Estimates for ideal, clean interfaces

ML-estimated r2SCAN+rVV10 run on body-centered cubic Ra (110) on a chalcopyrite CuInTe₂ (110) substrate (remark: this method failed a lab check: work of separation) finished: interface separation energy = 1.21 J m-2